amorphous Al47Hf31Ti22 oxide by ML-r2SCAN with HSE06's shift (remark: a learned potential made the glass; this method failed a lab check) -> predicted Tauc band gap 4.33 eV